Predictions of a model fitted to DFT for known or invented materials.

Calculations on NiFe₅(AsO₄)₆ (P1) with ML-r²SCAN+U yield a spacing between the uppermost valence band and the next one of like spin of 0.10 eV.